Estimates from a network trained on simulations for materials that may not exist (not calculations)

Calculations on Ti5Mn4Tl3V10Fe8 [P63/mmc] with ML-DFT (r2SCAN) yield a formation energy of -0.06 eV/atom.
With ML-r2SCAN+D4, we obtain for Ge3Te2Se [P-3m1, No. 164] a Tr(κL)/3 of the isotopically pure material at 300 K (BTE, r2SCAN functional) of 2.63 W/m-K.